Machine-learning estimates (not first-principles results):

hexagonal Sr$_{4}$Ga$_{2}$AlSi$_{5}$ [P-6m2, no. 187] was studied in ML-r²SCAN, where its modulus of rigidity (G) equals 39.5 GPa.
the V$_{2}$C/O-terminated diamond(100) metal-semiconductor junction was studied in ML-r2SCAN with HSE06 band edges (remark: this method failed a lab check), where its E$_{c}$ − E$_{F}$ at the interface equals 3.28 eV.
Ba9Ca15Pt10Au12 [P4/mmm] was studied in ML-HSE06, where its estimated energy gap equals 0.00 eV.
Within ML-r2SCAN with HSE06 band edges, substitutional vanadium on the Al site in monoclinic strontium aluminate (remark: further charges may be stable) is found to have a (+/0) charge transition level above the VBM of 3.68 eV.
I4/m Ti5Se4(100) on F-43m BAs(110) was studied in ML-r2SCAN+rVV10 with HSE06 band edges (remark: this method failed a lab check), where its E$_{c}$ − E$_{F}$ at the interface equals 1.28 eV.
Within ML-r²SCAN, Ni4IrZn5 [P-6] is found to have a plasma frequency ω$_{p}$ of 4.62 eV.
Within ML-r2SCAN with hybrid band edges, an a-Hf$_{0.9}$Al$_{0.1}$O$_{1.95}$/1L MoS$_{2}$ gate stack (remark: a learned potential made the glass; this method failed a lab check) is found to have a conduction-band offset ΔE$_{c}$ (barrier for electrons) of 2.35 eV.
Within ML-r2SCAN with HSE06's shift, amorphous ZrSiO$_{x}$ (Zr:Si = 76:24) (remark: a learned potential made the glass; this method failed a lab check) is found to have an estimated band gap energy by the Tauc method of 5.27 eV.
A neutral missing Ca atom (V$_\text{Ca}$) in hexagonal Ca$_{3}$La$_{3}$AlIn$_{2}$Ga$_{3}$ [P-6m2, no. 187] (Ca-rich) was studied in ML-r²SCAN, where its formation energy equals 1.78 eV.
Within ML-r²SCAN, tetragonal Hf$_{3}$Cu$_{12}$In [P4/mmm, no. 123] is found to have a plasma frequency ω$_{p}$ of 4.04 eV.
amorphous SiZrO$_{x}$ (Si:Zr = 83:17) was studied in ML-r2SCAN+rVV10 (remark: a learned potential made the glass), where its tensile modulus equals 66 GPa.
Within ML-r²SCAN, Co$_{0.71}$Al$_{0.21}$Fe$_{0.08}$ glass (remark: a learned potential made the glass; the modulus is about 15% above a fully relaxed glass's) is found to have a tensile modulus of 155 GPa.